Surrogate-model predictions

{"compound": "hexagonal gallium(II) sulfide (0001) covered by post-perovskite CaPtO3 (011)", "method": "estimated r2SCAN+rVV10", "work of separation [J m-2]": 0.45}
{"compound": "α-Al (100) covered by orthorhombic YGe (010)", "method": "estimated r2SCAN+rVV10", "work of separation [J m-2]": 1.91}
{"compound": "C40 tantalum digermanide (10-11) covered by hexagonal niobium diboride (10-11)", "method": "estimated r2SCAN+rVV10", "work of separation [J m-2]": 2.25}
{"compound": "calcium (001) on yttrium fluoride (111)", "method": "estimated r2SCAN+rVV10", "remark": "this method failed a lab check: a work of adhesion's change between two substrates", "work of separation [J m-2]": 1.01}